ML estimates for possibly hypothetical materials

Ir2CoGe (space group No. 69) by ML-r²SCAN → imaginary part of the interband dielectric function at 3 eV 19.9
Pd5Ga2Ir2 (space group P-1) by ML-r²SCAN → imaginary part of the interband dielectric function at 3 eV 13.3
Ca2Ir2Mg3Ga (space group No. 8) by ML-r²SCAN → imaginary part of the interband dielectric function at 3 eV 9.9
Y4Pa3Zn6Au11 (space group No. 47) by ML-r²SCAN → imaginary part of the interband dielectric function at 3 eV 8.4
Cu3VSb4 (space group No. 215) by ML-r²SCAN → imaginary part of the interband dielectric function at 3 eV 13.3
YTiPd (space group No. 129) by ML-r²SCAN → imaginary part of the interband dielectric function at 3 eV 10.2
VHf2Zr5 (space group I4/mmm) by ML-r²SCAN → imaginary part of the interband dielectric function at 3 eV 15.1
Sc6SbBi3S2 (space group No. 12) by ML-r²SCAN → imaginary part of the interband dielectric function at 3 eV 12.3